Estimates from a network trained on simulations for materials that may not exist (not first-principles results):

We ran ML-DFT (PBEsol) on the (023) surface of BaCuZn3 in Cmcm and found that its work function Φ is 3.13 eV.
When Al0.125Ga0.875As0.75Sb0.25/In0.625Ga0.375As on InP(001) is calculated with ML-HSE06 + SOC (remark: this method failed a lab check), the electron barrier from the first layer into the second layer is -0.46 eV.
We ran ML-r2SCAN+rVV10 on Cs2Y6N2Te7 in No. 12 (calculated at 300 K) and found that its phonon thermal conductivity of the isotopically pure crystal is 1.15 W/(m K).
We ran ML-HSE06 hybrid DFT on CdTa4S8 in P63/mmc and found that its predicted VBM–CBM gap is 0.00 eV.
When yttrium arsenide on top of InAlAs2(001) is calculated with ML-r2SCAN meta-GGA, the interfacial energy γ is 0.70 J/m2.
When the CdTe0.25S0.75–Al0.75In0.25Sb heterointerface, pseudomorphic on In0.125Al0.875Sb(001) is calculated with ML-HSE06 + SOC (remark: this method failed a lab check), the hole barrier from the first layer into the second layer is -0.99 eV.
We ran ML-r2SCAN+rVV10 on RhSF in No. 156 and found that its CBM effective mass is 1.36 mₑ.
When CoPO4 in C2/c is calculated with ML-r2SCAN+U+rVV10, the shear modulus of elasticity is 26.6 GPa.
When Sn and Zn on each other's sites in Sr3Sn2Zn2 in Immm (charge: 0) is calculated with ML-r2SCAN meta-GGA, the energy cost of swapping two nearby atoms is 0.85 eV.
When Ca3Y2Si3O12 in No. 142 is calculated with ML-r2SCAN meta-GGA (remark: without LO-TO splitting), the highest phonon wavenumber at q = 0 (without LO–TO splitting) is 996 1/cm.
When C on As's site in Al2SbAs in I-42d is calculated with ML-r2SCAN+rVV10 with HSE06 band edges (remark: further charges may be stable), the (0/−) acceptor level above the valence band is 0.04 eV.
When AgNi3(H2AsO4)(AsO4)2 in No. 15 is calculated with ML-r2SCAN+U, the valence-band hole effective mass is 10.0 mₑ.
When amorphous Ge36Ca11Te53 is calculated with ML-r2SCAN+rVV10 (remark: a learned potential made the glass), the elastic modulus is 27.2 GPa.
We ran ML-r2SCAN meta-GGA on Zn2Ge2As3P in No. 5 and found that its valence-band hole effective mass is 0.308 mₑ.
When Pt(111) on MoN(10−11) (δ-MoN structure) is calculated with ML-r2SCAN+rVV10 (remark: this method failed a lab check), the work of separation is 3.76 J/m2.
We ran an ML model of the study of adsorption in HSE06+D4 (starting from r2SCAN's structures) on the (001) surface of CsTa(PO4)2 in C2/m and found that its hydrogen adsorption energy E_ads at the HSE06-D4 level is 1.25 eV.